Estimated by a model fitted to DFT

According to surrogate HSE06, the In-on-Al substitution directly beside the P_O substitutional defect in α-Al2O3 (remark: shallow levels aren't counted) has a (+3/+2) level measured from the valence band maximum of 1.99 eV.
At the surrogate HSE06 level, Cd at a Si site next to an O atom at an interstitial site in 4H-SiC shows a binding energy (attraction positive) for Cd_Si(0) + O_i(+1) → Cd_Si–O_i(+1) of 1.11 eV.